# Predictions of a model fitted to DFT for real and hypothetical materials

Task: estimate the ML-r2SCAN result for Nb$_{5}$O$_{3}$N$_{2}$ in R$\bar{3}$m, No. 166.
Answer: Poisson ratio 0.288

Task: estimate the ML-r²SCAN+rVV10 shifted to the HSE06 gap result for BaPb$_{2}$Cl$_{6}$ in P$\bar{3}$1m, No. 162.
Answer: estimated onset above band gap 0.199 eV

Task: estimate the ML-r²SCAN shifted to the HSE06 gap result for Sr2LaNiF9 in I-42m.
Answer: birefringence at long wavelengths 0.0082

Q: What does ML-r2SCAN give for MgYAu$_{6}$ in P4/mmm, No. 123?
A: The volume is 18.6 Å³/atom.

Q: What does ML-r2SCAN give for Ca2GaTaO6 in P21/m?
A: The density is 6.06 g/cm³.

Task: estimate the ML-r2SCAN result for ordered WSn$_{1.5}$Si$_{0.5}$ in P6$_{3}$/mmc, No. 194.
Answer: interband ε2 (1.5 eV) 23.3

Task: estimate the ML-HSE06 result for Ti2VO4 in C2221.
Answer: estimated least direct gap 1.57 eV

Task: estimate the ML-r²SCAN with HSE06's shift result for amorphous S65Si25Ta10 oxide (remark: a learned potential made the glass; this method failed a lab check).
Answer: refractive index at 633 nm 1.636

Q: What does ML-r2SCAN give for Lu$_{5}$Au$_{3}$ in I4/mcm, No. 140?
A: The reflectance (633 nm) is 61.4 %.

Task: estimate the ML-r2SCAN result for YAg$_{2}$Al$_{3}$ in C2/m, No. 12.
Answer: permittivity at 633 nm (ε2) 22.7

Q: What does ML-r²SCAN+U give for Na3Ni(CO3)(PO4) in P21/m?
A: The elastic constant (C12) is 43 GPa.

Q: What does ML-r²SCAN+SOC give for Si12H22O4Pb in P-1?
A: The valence spin splitting coefficient α is 0.0000 eV Å.

Task: estimate the ML-r2SCAN result for Au$_{4}$FeS$_{4}$ in I$\bar{4}$2m, No. 121.
Answer: bulk over shear modulus 3.79

Task: estimate the ML-r2SCAN result for Ni9Ga2Sb in P4/mmm.
Answer: highest plasma frequency 2.23 eV

Q: What does ML-r²SCAN+rVV10 with HSE06 band edges give for a cubic SrTl(110)/monoclinic yttrium orthosilicate (11$\bar{1}$) stack (remark: this method failed a lab check)?
A: The hole barrier is 5.04 eV.

Task: estimate the ML-r²SCAN, against HSE06's band edges result for Al$_{\mathrm{Si}}$ in pure-silica zeolite A (SiO$_{2}$).
Answer: defect's deepest level, from the nearer band edge 2.45 eV

Q: What does ML-r2SCAN give for SrGa$_{3}$As$_{2}$ in C2/m, No. 12?
A: The resistivity times mean free path along worst axis is 190 ×10⁻¹⁶ Ω m².

Task: estimate the ML-r2SCAN result for Ti$_{6}$In$_{2}$Ga$_{2}$Co$_{4}$Ge$_{6}$Rh in C2, No. 5.
Answer: minimum lattice thermal conductivity 1.07 W/(m K)

Q: What does ML-HSE06 give for the ordered Sr$_{0.5}$Ca$_{0.5}$F$_{2}$(0001) surface in R$\bar{3}$m, No. 166 (from the bulk band edges)?
A: The electron affinity is 0.27 eV.

Task: estimate the ML-r2SCAN result for Mo$_{2}$Ta$_{4}$Be$_{3}$C$_{3}$ in C2/c, No. 15.
Answer: states at Fermi level 0.272 per eV per atom

Q: What does ML-r2SCAN give for Hf2Fe17C2 in P1?
A: The net moment is 1.979 μB/atom.

Q: What does ML-r²SCAN+SOC give for TlIF$_{4}$ in P1, No. 1?
A: The valence spin splitting is 17.88 meV.

Task: estimate the ML-r2SCAN result for Mg$_{2}$ScZn$_{3}$Pt$_{2}$W$_{4}$ in R3m, No. 160.
Answer: rms Fermi velocity 3.60 ×10⁵ m/s

Task: estimate the ML-r²SCAN+rVV10 result for MgRh$_{4}$GeSe$_{8}$ in R3m, No. 160.
Answer: reflectance (550 nm) 42.8 %